Within an ML model of a dielectric-dependent hybrid with spin–orbit coupling, the β-AlGaO3/β-Al1.5In0.25Ga0.25O3 heterojunction on β-InGaO3(−201) (remark: this method failed a lab check) is found to have a valence band offset of β-AlGaO3 with respect to β-Al1.5In0.25Ga0.25O3 of 0.1 eV.
Within an ML model of a dielectric-dependent hybrid with spin–orbit coupling, the Bi0.5La0.5ScO3/PbTiO3 heterojunction on PbZr0.25Sn0.75O3(001) (remark: this method failed a lab check) is found to have a valence band offset of La0.5Bi0.5ScO3 with respect to PbTiO3 of -0.4 eV.